Approximate values from a learned model for possibly hypothetical materials (not first-principles results)

ML-DFT (r2SCAN) predicts that Na2Tm3Pd3 (space group Cmcm, #63) has a Debye temperature of 169 K.

ML-DFT (r2SCAN) gives CaCu9In2 (space group R-3m) a reflectance at 450 nm of 62 %.